compound	theory	electron barrier [eV]
Ir(001) on ZnO(10−10) (wurtzite structure)	ML-r2SCAN+rVV10 with HSE06 band edges	0.46
TiN(001) bonded to AlF3(01−12) (rhombohedral trifluoride type)	ML-r2SCAN+rVV10 with HSE06 band edges	1.53
Bi(0001) bonded to Hf-terminated SrHfO3(010) (orthorhombic perovskite type)	ML-r2SCAN+rVV10 with HSE06 band edges	3.12
Pd(001) bonded to TiO2(101) (anatase structure)	ML-r2SCAN+rVV10 with HSE06 band edges	0.43
Pt(111) on Ti-ended CaTiO3(010) (orthorhombic perovskite structure)	ML-r2SCAN+rVV10 with HSE06 band edges	1.11
CuZn(110) bonded to Mg-terminated KMgF3(001) (cubic perovskite type)	ML-r2SCAN+rVV10 with HSE06 band edges	4.78
CuPd(110) bonded to LiCl(001) (rock salt type)	ML-r2SCAN+rVV10 with HSE06 band edges	4.14
Ag(001) bonded to LiCl(110) (rock salt type)	ML-r2SCAN+rVV10 with HSE06 band edges	3.73